Crystal, Space group, Method, G [GPa]
F13Ge2TiY2, No. 2, ML-r2SCAN+rVV10, 18
Ba6Pb10Si5O16Se4S6, I4/mmm, ML-DFT (r2SCAN), 29
Mg2CdZnS4, P21, ML-r2SCAN+D4, 22
intermetallic Ba2Cu3, No. 63, ML-DFT (r2SCAN), 12
NaMg3GaTe5, P213, ML-r2SCAN+rVV10, 12
CdSe2O3·2H2O, P21/c, ML-r2SCAN+D4, 12
tungsten manganese iron germanide WMn2Fe2Ge, No. 38, ML-r2SCAN+rVV10, 84
rubidium potassium zirconium fluoride RbK2ZrF7, No. 2, ML-DFT (r2SCAN), 14
thorium rhodium boride ThRh4B4, No. 12, ML-DFT (r2SCAN), 83
intermetallic Rh2ZnSr, No. 194, ML-r2SCAN+rVV10, 36
Al2BInS6, No. 144, ML-DFT (r2SCAN), 25
Ca2Co2La3N7Nb2P2, No. 139, ML-DFT (r2SCAN), 74